Surrogate-model predictions

crystal, method, remark, W_sep [J/m^2]
Nb₂AlC(101̄0) [P6₃/mmc] on NiBr₂(0001) [R3̄m], ML-estimated r2SCAN+rVV10, this method failed a lab check: work of separation, 0.55
Pt₆Si₅(001) [P2₁/m] on Zn₂SnO₄(101) [Imma] [spinel (111)], ML-estimated r2SCAN+rVV10, this method failed a lab check: work of separation, 2.01
ZrS(001) [P4/nmm] on Nb₂B₃(010) [Cmcm], ML-estimated r2SCAN+rVV10, -, 2.32
MoSi₂(001) [I4/mmm] on Ta₂Si(211) [I4/mcm], ML-estimated r2SCAN+rVV10, -, 3.71
P-62m Pt2Ge(10-10) on Pna21 ZnGeN2(100), ML-estimated r2SCAN+rVV10, this method failed a lab check: work of separation, 2.27
Cu₃Au(100) [Pm3̄m] on Ca(100) [Fm3̄m], ML-estimated r2SCAN+rVV10, -, 2.2
BaAu₂P₄(001) [Fddd] on Li₂AgSb(110) [F4̄3m], ML-estimated r2SCAN+rVV10, -, 1.11
TiSe₂(0001) [P3̄m1] on Hf₃Ge₂(100) [P4/mbm], ML-estimated r2SCAN+rVV10, -, 1.84
SmSI(0001) [R3̄m] on Th₂N₂Te(101) [I4/mmm], ML-estimated r2SCAN+rVV10, -, 0.48
HoTl(100) [Pm3̄m] on ZrSi₂(021) [Cmcm], ML-estimated r2SCAN+rVV10, -, 2.88
CdCl₂(0001) [R3̄m] on MnF₂(110) [P4₂/mnm], ML-estimated r2SCAN+rVV10, -, 0.23
Co(101̄0) [P6₃/mmc] on TmN(100) [Fm3̄m], ML-estimated r2SCAN+rVV10, this method failed a lab check: work of separation, 2.26
Hf₅Ge₃(101̄0) [P6₃/mcm] on Ti₂AlN(0001) [P6₃/mmc], ML-estimated r2SCAN+rVV10, -, 4.37
P4/mmm FePt(001) on Pmc21 AlInN2(010) [wurtzite (10-10)], ML-estimated r2SCAN+rVV10, this method failed a lab check: work of separation, 2.73
LaMg₃(100) [Fm3̄m] on NaNO₃(101̄1) [R3̄c], ML-estimated r2SCAN+rVV10, this method failed a lab check: work of separation, 0.85
Pca21 PtGeSe(100) on P4/nmm PbBrF(001), ML-estimated r2SCAN+rVV10, -, 0.41
NbB(111)–Al(111) interface, ML-estimated r2SCAN+rVV10, "this method has passed no lab check, and failed one on pairs that react", 3.26
TaN(100) [Fm3̄m] on RuSe₂(100) [Pa3̄], ML-estimated r2SCAN+rVV10, this method failed a lab check: work of separation, 2.06
Sr₂TiO₄(110) [I4/mmm] on Si(100) [Fd3̄m], ML-estimated r2SCAN+rVV10, -, 1.2
NbRh₃(100) [Pm3̄m] on Ti₅Si₃(0001) [P6₃/mcm], ML-estimated r2SCAN+rVV10, -, 4.75
TiAl-terminated Ti₃AlN(111)–Al(001) interface, ML-estimated r2SCAN+rVV10, "this method has passed no lab check, and failed one on pairs that react", 3.24
Zr₂Ni(211) [I4/mcm] on NbP(001) [I4₁md], ML-estimated r2SCAN+rVV10, -, 4.03
Cu₂WS₄(001) [I4̄2m] on Rb₃AuO(100) [Pm3̄m], ML-estimated r2SCAN+rVV10, -, 0.44
MnPt(001) [P4/mmm] on ZrW₂(100) [Fd3̄m], ML-estimated r2SCAN+rVV10, -, 4.9
Zr₅Si₃(101̄0) [P6₃/mcm] on ThO₂(110) [Fm3̄m], ML-estimated r2SCAN+rVV10, this method failed a lab check: work of separation, 1.89
Fm-3m Ir(111) on P-3m1 SnS2(0001), ML-estimated r2SCAN+rVV10, this method failed a lab check: work of separation, 1.75
Mg(0001) [P6₃/mmc] on TiH₂(101) [I4/mmm], ML-estimated r2SCAN+rVV10, -, 1.77
VSi-terminated V₃Si(001)–Fe(110) interface, ML-estimated r2SCAN+rVV10, "this method has passed no lab check, and failed one on pairs that react", 4.7
YZn(110) [Pm3̄m] on GeTe(112̄0) [R3m], ML-estimated r2SCAN+rVV10, this method failed a lab check: work of separation, 1.89
HfH₂(101) [I4/mmm] on NbPd₃(001) [I4/mmm], ML-estimated r2SCAN+rVV10, -, 3.31
ScPd₃(111) [Pm3̄m] on VN(100) [Fm3̄m], ML-estimated r2SCAN+rVV10, -, 2.23
ScAl₃(111) [Pm3̄m] on Ag₃Sn(001) [Pmmn], ML-estimated r2SCAN+rVV10, -, 1.87